At the ML-r2SCAN and r2SCAN+rVV10 level, YAsS (Pnma) shows an optical permittivity ε_opt of 13.1.
At the ML model of a dielectric-dependent hybrid with spin–orbit coupling level, the SrHfO3/Ag0.5K0.5NbO3 interface, strained to K0.5Ag0.5NbO3 (001) (remark: this method failed a lab check) shows a band offset CBM(second layer) − CBM(first layer) of -2.91 eV.
At the ML-r2SCAN level, LaAu3O6 (P-1) shows an ε(0) of 11.4.
According to ML-r2SCAN+rVV10 with HSE06 band edges, MgTiO3(0001) covered by Sr(001) has an n-type Schottky barrier height of 0.47 eV.
At the ML-r2SCAN level, a (100)-oriented surface of Cu4Mg8Y (I4/mmm) shows a work function φ of 3.65 eV.
At the ML-r2SCAN level, a-Ta-Ba-O (cation ratio Ta:Ba = 56:44) (remark: a learned potential made the glass) shows a static relative permittivity of 14.2.
According to ML-r2SCAN+rVV10, C4H4CdN4O6 (P2_1/c) has a bulk modulus K of 25.7 GPa.
At the ML-r2SCAN+rVV10 level, SrMoO3(110) covered by Ni(001) (remark: this method failed a lab check) shows a work of separation W_sep of 2.33 J/m^2.
At the ML-r2SCAN level, Zn5Y4Ge6 (Cmc2_1) shows a plasma energy of 1.20 eV.
At the ML-r2SCAN level, Ca6In12SnRu3Rh2 (Pmma) shows a plasma energy of 2.75 eV.
According to ML-r2SCAN, a (103)-oriented surface of MnCu3S4 (I-42m) has a work function φ of 5.92 eV.
At the ML-r2SCAN and r2SCAN+rVV10 level, TeS (R3m) shows an ε(0) of 29.5.
According to ML-r2SCAN, Al5Tl4Li2NaF30 (P-3) has a shear modulus of elasticity of 29.4 GPa.
At the ML-r2SCAN+rVV10 level, Li3IBr2 (Imm2) shows an effective mass of holes of 1.71 mₑ.
At the ML-r2SCAN+rVV10 level, ThMgSnGeSe6 (P-1) shows an ε(0) of 21.2.
According to ML-PBEsol, MoMn2Be (C2/m) has a formation energy from the elements of -0.03 eV per atom.